# ML estimates for possibly hypothetical materials (not calculations)

ML GeSe on a HfTe₂ electrode
functional: ML-r²SCAN+rVV10 with HSE06 band edges
remark: this method failed a lab check
n-SBH: 1.58 eV

SrO(100) grown on Ba₄Sb₂O(001)
functional: ML-r²SCAN+rVV10 with HSE06 band edges
valence band step from Ba₄Sb₂O to SrO: -2.60 eV

monolayer HfSe2 on TaC(100)
functional: ML-r²SCAN+rVV10
rigid work of separation: 0.92 J m⁻²

BiAlAs₂ (#122), arsenic-site silicon
functional: ML-hybrid DFT (HSE06)
remark: further charges may be stable
ε(0/−1) − Ev: 0.05 eV